Neural-network predictions for real and hypothetical materials

* MgZr$_{3}$Ni$_{4}$ (R$\bar{3}$m, rhombohedral), (0001) facet: ML-RPBE RPBE-calculated nitrogen adsorption energy ΔE_N* -1.50 eV
* CaZn$_{2}$O$_{3}$ (R$\bar{3}$m, rhombohedral), (10$\bar{1}$4) facet: an ML model of the study of adsorption in HSE06 (starting from r²SCAN+rVV10's structures) E$_{ad}$ of H using HSE06 0.73 eV
* LaAl0.5Sc0.5O3/BaTiO3 on Sr0.5Pb0.5Zr0.25Sn0.75O3(001): an ML model of a dielectric-dependent hybrid + SOC (remark: this method failed a lab check) conduction band offset ΔE$_{c}$ (positive if lower in LaAl$_{0.5}$Sc$_{0.5}$O$_{3}$) -2.83 eV
* Rb$_{2}$BaCd$_{2}$S$_{4}$ (C2/m, monoclinic): ML-hybrid DFT (HSE06) estimated band gap E$_{g}$ 2.76 eV
* MoMn$_{2}$Si (P4$_{2}$/mmc, tetragonal), (201) facet: ML-DFT (r2SCAN) surface energy per unit area 2.03 J/m^2
* Ca$_{2}$NiTeO$_{6}$ (I4/m, tetragonal): ML-hybrid DFT (HSE06) ε$_{∞}$ 3.77
* SbW on an Al$_{2}$O$_{3}$ substrate, interfacial oxygen 4.5 nm⁻²: ML-DFT (r2SCAN) (remark: a learned potential made the glass) unrelaxed work of separation 1.41 J/m^2
* crystalline NbTiN$_{2}$ on a ZrO$_{2}$ substrate, interfacial oxygen 2 nm⁻²: ML-DFT (r2SCAN) (remark: a learned potential made the glass; this method failed a lab check) effective workfunction Φ$_{eff}$ 4.19 eV
* non-crystalline Ge$_{13}$As$_{13}$Te$_{12}$Se$_{62}$ (at.%): ML-r²SCAN with HSE06's shift (remark: a learned potential made the glass; this method failed a lab check) estimated optical band gap (Tauc) 1.43 eV
* monolayer ZrS3 on Pd(100): ML-r²SCAN+rVV10 unrelaxed work of separation W$_{sep}$ 2.33 J/m^2
* Ag2CrSi (P4/nmm): ML-DFT (r2SCAN) ρ(300 K) 21.1 μΩ-cm
* BaAg$_{2}$GeSeS$_{3}$ (P1, triclinic): ML-r²SCAN and r²SCAN+rVV10 ε$_{∞}$ 6.24
* neodymium dititanate pyrochlore: ML-DFT (r2SCAN) effective mass of a hole (m*$_{h}$) 1.76 m_0
* Mg$_{3}$In$_{2}$ (R$\bar{3}$m, rhombohedral): ML-DFT (r2SCAN) estimated band gap E$_{g}$ 0.00 eV
* NiMnVS4 (Imma): ML-DFT (r2SCAN) estimated band gap E$_{g}$ 0.00 eV
* NaSrAs3O9 (P-1): ML-HSE06, on the structure from r²SCAN optical dielectric constant ε$_{∞}$ calculated with HSE06 2.71
* NbPt$_{3}$ (I4/mmm, tetragonal): ML-DFT (PBEsol) ρ(300 K) 14.9 μΩ-cm
* SrSnO$_{3}$–Y$_{x}$Bi$_{1-x}$ScO$_{3}$ (x = 0.5) heterointerface on BaHf$_{0.5}$Ge$_{0.5}$O$_{3}$(001): an ML model of a dielectric-dependent hybrid + SOC (remark: this method failed a lab check) conduction band offset ΔE$_{c}$ (positive if lower in SrSnO$_{3}$) 1.44 eV
* SrPd$_{6}$Al$_{4}$ (P$\bar{6}$m2, hexagonal): ML-DFT (r2SCAN) estimated band gap E$_{g}$ 0.00 eV
* K2Cd2Te3 (C2/c): ML-r²SCAN+rVV10 electron effective mass 0.200 m_0
* La$_{5}$Ni$_{2}$Bi (I4/mcm, tetragonal): ML-r²SCAN, quasi-harmonic to first order r2SCAN-calculated average linear thermal expansivity at T = 300 K 15.4 10⁻⁶/K
* zinc indate (P4$_{1}$22, tetragonal), calculated at 300 K: ML-DFT (r2SCAN) k$_{L}$ (no isotope scattering) 9.9 W m⁻¹ K⁻¹
* PtZn$_{16}$Sn$_{15}$Sb$_{16}$S$_{16}$ (P1, triclinic): ML-r²SCAN+rVV10 B$_{0}$ 53 GPa
* ZnPt$_{3}$O$_{7}$ (Pmn2$_{1}$, orthorhombic), neutral platinum vacancy defect, platinum chemical potential at its upper limit: ML-DFT (r2SCAN) energy of formation 5.25 eV